Task: estimate the ML-r²SCAN+U and HSE06 result for La6Mn5Cr3TeO23 (space group P1).
Answer: largest longitudinal e 0.43 C/m²

Q: What does ML-r²SCAN shifted to the HSE06 gap give for Cu$_{2}$Er$_{2}$HfLiRbS$_{7}$ (space group Cmcm)?
A: The refractive index at 589 nm is 2.69.